# A fitted model's guesses for possibly hypothetical materials

Crystal  Space group  Method  Result
BaPd₂Au₁₀  #69  ML-DFT-r2SCAN  RMS Fermi velocity 7.27 ×10⁵ m/s
Pd3Cu2Zn3  P-1  ML-DFT-r2SCAN  volume 13.4 A^3/atom
Ho4NiIn12  Im-3m  ML-DFT-r2SCAN  reflectance at 650 nm 66.3 %
V₄GaSb₂  #140  ML-DFT-r2SCAN  percentage of solar radiation absorbed by an opaque slab 48.9 %